A fitted model's guesses for possibly hypothetical materials (not calculations)

ML-HSE06 gives Ba2Ti6O13 (C2/m) a high-frequency relative permittivity of 6.1.

ML-RPBE predicts that the (010) surface of ScPb2Ge (Cmcm) has an adsorption energy of atomic carbon at the GGA-RPBE level of 3.6 eV.

ML-r2SCAN+rVV10 gives the (102) surface of ZnAl2S4 (Pm) an IP of 6.4 eV.

ML-r2SCAN with hybrid band edges predicts that the amorphous Y0.7Sm0.3O1.5/4H-SiC interface (remark: a learned potential made the glass; this method failed a lab check; 4f levels left out) has a conduction-band offset (Y0.7Sm0.3O1.5 minus 4H-SiC) of -0.2 eV.

ML-HSE06 + spin-orbit coupling predicts that the MgS1−xSex (x = 0.5625)/ZnSe1−xTex (x = 0.75) interface grown on MgS(001) (remark: this method failed a lab check) has a conduction-band offset (ZnSe0.25Te0.75 minus MgS0.4375Se0.5625) of 0.1 eV.

ML-r2SCAN predicts that SrMg8Co2N8 (Cmcm) has an enthalpy of formation of -0.7 eV atom⁻¹.

ML-r2SCAN+U predicts that MnW3O8 (Cmc2_1) has an average electron effective mass of 2.5 m_e.

ML-r2SCAN predicts that a (301)-oriented MgDy2PdO5 surface (P4/mbm) has a surface energy of 1.5 J/m^2.